ML-r²SCAN gives amorphous B43Si32Hf15Y10 oxide (remark: a learned potential made the glass) a static dielectric constant of 6.61.